Estimates for ideal, clean interfaces

When Pm-3m TiRu(111) on R-3m RbLaS2(0001) is calculated with ML-r2SCAN+rVV10 (remark: this method failed a lab check: work of separation), the work of separation (WoS) is 0.46 J/m².

When triiron aluminide (100) (Fm-3m) with a ScPt3(100) (Pm-3m) overlayer is calculated with ML-r2SCAN+rVV10, the work of separation (WoS) is 5.17 J/m².

We ran ML-r2SCAN+rVV10 on cobalt distannide (110) (I4/mcm) with a lutetium(0001) (P63/mmc) overlayer and found that its work of separation (WoS) is 2.89 J/m².

When potassium magnesium fluoride (100) (Pm-3m) with a palladium monogermanide (101) (Pnma) overlayer is calculated with ML-r2SCAN+rVV10 (remark: this method failed a lab check: work of separation), the work of separation (WoS) is 0.46 J/m².

When Pnma CaH2(011) on C2/m As2Te3(001) is calculated with ML-r2SCAN+rVV10, the work of separation (WoS) is 0.55 J/m².

We ran ML-r2SCAN+rVV10 on molybdenum disulfide (0001) (P63/mmc) with a Pd5B2(100) (C2/c) overlayer (remark: this method failed a lab check: work of separation) and found that its work of separation (WoS) is 1.28 J/m².

We ran ML-r2SCAN+rVV10 on tin(101) (I41/amd) with a CoGa(110) (Pm-3m) overlayer and found that its work of separation (WoS) is 1.96 J/m².

We ran ML-r2SCAN+rVV10 on tantalum arsenide (101) (I41md) with a platinum(100) (Fm-3m) overlayer and found that its work of separation (WoS) is 4.52 J/m².